| formula | symmetry | theory | static dielectric constant |
|---|---|---|---|
| Ba3B2N2O10 | P-1 | ML-DFT-r2SCAN | 8.9 |
| ordered YMg0.75Zn0.25BO4 | Pnma, no. 62 | ML-DFT-r2SCAN | 11.4 |
| TeO2(SeO3) | Pm, no. 6 | ML-DFT-r2SCAN | 15.4 |
| Cs4CaBr6 | R-3c, no. 167 | ML-r²SCAN and r²SCAN+rVV10 | 5.86 |
| NaGa3SnP4 | P3m1, no. 156 | ML-r²SCAN and r²SCAN+rVV10 | 13.2 |
| TiSnO4 | C2/m, no. 12 | ML-r²SCAN, with HSE06's ε∞ | 28.3 |
| CsYCdTe3 | Cmcm, no. 63 | ML-r²SCAN and r²SCAN+rVV10 | 11.7 |
| ordered CaTe0.5S0.5 | I-42d, no. 122 | ML-r²SCAN and r²SCAN+rVV10 | 6.7 |
| BaZn3O4 | C222_1, no. 20 | ML-r²SCAN+U and HSE06 | 13.1 |
| antifluorite Na2O | - | ML-r²SCANh | 6.24 |
| MnTiBr3 | Pnma | ML-r²SCAN+U+rVV10 and PBEsol+U | 7.7 |
| Sr5Ta4O15 | P-3c1, no. 165 | ML-DFT-r2SCAN | 41.2 |